- hexagonal TaSi<sub>2</sub> (0001)/cubic CaS (100) interface, fit 2: ML-r²SCAN+rVV10 with HSE06 band edges (remark: this method failed a lab check) Schottky barrier to the conduction band 0.89 eV
- Th<sub>4</sub>TaAg<sub>4</sub> [I4/m]: ML-DFT-PBEsol G-modulus 24.1 GPa
- 21.2Al<sub>2</sub>O<sub>3</sub>–33.9HfO<sub>2</sub>–27.9SiO<sub>2</sub>–17MgO glass (mol%): ML-r²SCAN with HSE06's shift (remark: a learned potential made the glass; this method failed a lab check) estimated E<sub>g</sub> (Tauc) 5.99 eV
- PtBa<sub>3</sub>IrO<sub>6</sub> [C2/c]: ML-DFT-r2SCAN CBM effective mass 11.3 mₑ
- LaScO<sub>3</sub> (010)/TiN (001) interface: ML-r²SCAN+rVV10 (remark: this method failed a lab check) ideal work of separation (W<sub>sep</sub>) 1.66 J m-2
- (10-12) ThRh<sub>5</sub> surface [P6/mmm]: ML-DFT-r2SCAN E<sub>ads</sub>(F) from r2SCAN -1.69 eV
- Cu<sub>2</sub>GaAlO<sub>4</sub> [P-3m1], Si-on-Al substitution: ML-r²SCAN with HSE06 band edges (remark: further charges may be stable) (+/0) donor level above the valence band 2.83 eV
- amorphous SiO<sub>2</sub>/HfO<sub>2</sub> with a mixed-oxide dipole layer (50% Cs, 50% Dy): ML-DFT-r2SCAN (remark: a learned potential made the glass; this method failed a lab check; the HfO2 is largely crystalline) threshold voltage shift ΔV<sub>th</sub> -1.156 V
- junction between AlP<sub>1−x</sub>Sb<sub>x</sub> (x = 0.5) and ZnTe grown on CdS<sub>0.6875</sub>Se<sub>0.3125</sub>(110): ML-HSE06+SOC (remark: this method failed a lab check) conduction band step from AlP<sub>0.5</sub>Sb<sub>0.5</sub> to ZnTe 0.61 eV
- Rb6Ni3Sn6As22 [P2/c], Ni migration by the vacancy mechanism, charge: 3, path: the easiest: ML-HSE06 on a learned potential's paths activation barrier for hopping 1.61 eV
- Ca<sub>2</sub>ZnN<sub>2</sub> [I4/mmm], C-on-N substitution: ML-r²SCAN with HSE06 band edges (remark: further charges may be stable) (0/-) acceptor level above the valence band 0.93 eV
- Cu (111)–1L MoSe<sub>2</sub> interface: ML-r²SCAN+rVV10 with HSE06 band edges (remark: this method failed a lab check) Schottky barrier to the conduction band 0.60 eV